Surrogate-model predictions

{"formula": "HfSi(110) [Pnma] deposited on Sc₂Se₃(001) [Fddd]", "xc": "ML-r²SCAN+rVV10", "remark": "this method failed a lab check: work of separation", "separation work [J m-2]": 1.3}